Pb(111) on top of rutile-structured TiO₂(110); ML-r2SCAN+rVV10 with HSE06 band edges; electron barrier height 0.52 eV